- non-crystalline As30Se49S21: ML-r2SCAN+D3 (remark: a learned potential made the glass) estimated energy gap excluding band tails 1.79 eV